Approximate values from a learned model (not first-principles results)

Within ML-r²SCAN, La3Co7Ge (P3m1) is found to have a maximum magnetic moment on an individual atom of 1.87 μB. Within ML-r²SCAN, HfPdLi$_5$ (P4/mmm) is found to have an interband ε$_2$ at 0.5 eV of 51. Within ML-r²SCAN, MnPd$_2$S$_6$ (Amm2) is found to have a maximum magnetic moment on an individual atom of 2.96 μB. HfPd2Si (Pmmn) was studied in ML-r²SCAN, where its ρ × λ (best axis) equals 20.4 ×10⁻¹⁶ Ω m². Within ML-r²SCAN, C$_{17}$H$_8$Br$_2$O$_3$ (C2/c) is found to have a DOS effective mass m$_d$* of the conduction band of 6.7 m₀. K$_2$CaTa$_2$O$_7$ (I4/mmm) was studied in ML-r2SCAN shifted to the HSE06 gap, where its birefringence Δn at 589 nm equals 0.048. TeCl$_4$ (P2$_1$2$_1$2$_1$) was studied in ML-r2SCAN+rVV10, where its DOS effective mass m$_d$* of the conduction band equals 4.8 m₀. Within ML-r²SCAN, Sr$_3$TiIn$_3$Ge$_2$ (P-31c) is found to have a wavelength of the dip in reflectivity of 496 nm. Gd$_2$Mn$_3$Sb$_4$Se$_{12}$ (P-1) was studied in ML-r²SCAN, where its largest magnetic moment from the spin density integrated over an atomic sphere equals 6.76 μB. Within ML-HSE, Sr4Mg2TiO8 (P21) is found to have an estimated smallest direct gap of 4.83 eV. CdYInS$_4$ (Imma) was studied in ML-r²SCAN, where its pressure coefficient of the band gap dE_g/dP equals 43 meV/GPa. ordered Ba$_{2.25}$Sr$_{0.75}$ZnO$_4$ (C2) (at 300 K) was studied in ML-r²SCAN, where its wavenumber below which vibrational modes carry 90% of the heat current equals 150 cm^-1. Ba3Pt4Ga2 (C2/m) was studied in ML-r²SCAN, where its 550 nm reflectance equals 44.3 %. ordered Hf$_{1.5}$Ti$_{1.5}$Sc$_5$C$_4$N$_4$ (I4/mmm) was studied in ML-r²SCAN, where its zero-point energy equals 71.4 meV/atom. the SiSn (3.125% Sn)/ZnSe heterojunction on Ge(001) was studied in ML-HSE06 with spin–orbit coupling, where its estimated E$_g$(second layer) equals 2.09 eV. CuBi2Ta2O9 (I4/mmm) was studied in ML-r2SCAN shifted to the HSE06 gap, where its Abbe's number equals 23.8. Within ML-r²SCAN, YMnSn$_2$ (Pbam) is found to have a bulk modulus divided by modulus of rigidity of 1.44. RbK2LiPb4 (Cmcm) (at 300 K) was studied in ML-r²SCAN, where its median phonon group velocity (heat-carrying modes) equals 1.089 km/s. Within ML-HSE, Co(SnH$_4$N$_2$S)$_2$(SSnN)$_2$ (P-1) is found to have a refractive index of 2.27. Within ML-r2SCAN with spin–orbit coupling, SrAg$_2$Te$_2$ (P-3m1) is found to have a valence-band spin splitting of 0.00 meV. Within ML-r²SCAN, Sr2V6O17 (P21) is found to have an absolute infrared intensity of the most intense band of 4138 km/mol. the interface between Pb(111) and ZrC(110) (rock salt structure) was studied in ML-r2SCAN+rVV10, where its interlayer distance at the interface equals 2.21 Å. SbS$_2$ (P-1) was studied in ML-r2SCAN+rVV10 shifted to the HSE06 gap, where its estimated onset–gap separation (E$_{onset}$ − E$_{gap}$) equals 0.202 eV.